Machine-learning estimates, not calculations

surrogate r2SCAN+rVV10 run on cubic Cs2SnCl6(100) on triclinic HfZrO4(001) [baddeleyite (001)] finished: ideal work of separation (W_sep) = 0.33 J/m2
surrogate r2SCAN+rVV10 run on Fm-3m YH2(111) on R-3m RbLaO2(0001) (remark: this method failed a lab check: work of separation) finished: ideal work of separation (W_sep) = 0.22 J/m2
surrogate r2SCAN+rVV10 run on Ta2O5(111) with an AgMg(110) overlayer (remark: this method failed a lab check: a work of adhesion's change between two substrates) finished: separation work = 1.14 J/m2
surrogate r2SCAN+rVV10 run on cubic BaNbO3(111) on body-centered cubic Na(110) finished: ideal work of separation (W_sep) = 0.89 J/m2
surrogate r2SCAN+rVV10 run on 3C-Ag(111) on pyrochlore Gd2Sn2O7(110) (remark: this method failed a lab check: work of separation) finished: ideal work of separation (W_sep) = 0.72 J/m2
surrogate r2SCAN+rVV10 run on cubic CdTe(100) on monoclinic ZrO2(11-1) finished: ideal work of separation (W_sep) = 0.42 J/m2
surrogate r2SCAN+rVV10 run on L12 Ni3Si(111) on hexagonal Ta3AlC2(0001) finished: ideal work of separation (W_sep) = 5.13 J/m2
surrogate r2SCAN+rVV10 run on hexagonal YSi2(10-11) on cubic LaZn(100) finished: ideal work of separation (W_sep) = 2.22 J/m2
surrogate r2SCAN+rVV10 run on P6/mmm CoSn(10-10) on P4mm PbTiO3(100) (remark: this method failed a lab check: work of separation) finished: ideal work of separation (W_sep) = 1.35 J/m2
surrogate r2SCAN+rVV10 run on monoclinic CuAl(10-1) on CaF2-type NiSi2(110) finished: ideal work of separation (W_sep) = 2 J/m2
surrogate r2SCAN+rVV10 run on cubic CdF2(111) on hexagonal Na3P(10-10) finished: ideal work of separation (W_sep) = 0.92 J/m2
surrogate r2SCAN+rVV10 run on CsCl-type TiTc(110) on orthorhombic BaZnOS(110) (remark: this method failed a lab check: work of separation) finished: ideal work of separation (W_sep) = 2.55 J/m2
surrogate r2SCAN+rVV10 run on face-centered cubic Au(110) on orthorhombic perovskite NdScO3(100) (remark: this method failed a lab check: work of separation) finished: ideal work of separation (W_sep) = 1.15 J/m2
surrogate r2SCAN+rVV10 run on M-LiTa3O8(110) on monoclinic Cu2SiS3(010) finished: ideal work of separation (W_sep) = 0.61 J/m2
surrogate r2SCAN+rVV10 run on orthorhombic Pd3B(001) on orthorhombic CdP2(100) (remark: this method failed a lab check: work of separation) finished: ideal work of separation (W_sep) = 1.72 J/m2
surrogate r2SCAN+rVV10 run on body-centered cubic V(110) on hexagonal Nb2GaC(10-10) finished: ideal work of separation (W_sep) = 3.31 J/m2
surrogate r2SCAN+rVV10 run on cubic Laves phase LuIr2(111) on orthorhombic IrGe(101) finished: ideal work of separation (W_sep) = 3.69 J/m2
surrogate r2SCAN+rVV10 run on body-centered cubic Li(110) on cubic InAs(110) (remark: this method failed a lab check: work of separation) finished: ideal work of separation (W_sep) = 1.57 J/m2
surrogate r2SCAN+rVV10 run on tetragonal Mo5Ge3(110) on cubic CoGa(110) finished: ideal work of separation (W_sep) = 3.32 J/m2
surrogate r2SCAN+rVV10 run on cubic SrTiO3(110) on tetragonal BaSrTi2O6(100) [perovskite (110)] finished: ideal work of separation (W_sep) = 2.87 J/m2
surrogate r2SCAN+rVV10 run on cubic ScS(100) on monoclinic V2O5(001) (remark: this method failed a lab check: work of separation) finished: ideal work of separation (W_sep) = 2.04 J/m2
surrogate r2SCAN+rVV10 run on full-Heusler Co2MnAl(110) on hexagonal YGa2(10-11) finished: ideal work of separation (W_sep) = 2.88 J/m2
surrogate r2SCAN+rVV10 run on GdFeO3-type SrRuO3(100) on face-centered cubic Pb(110) finished: ideal work of separation (W_sep) = 1.17 J/m2
surrogate r2SCAN+rVV10 run on orthorhombic perovskite SrNbO3(010) on orthorhombic Bi2SiO5(110) (remark: this method failed a lab check: work of separation) finished: ideal work of separation (W_sep) = 1.93 J/m2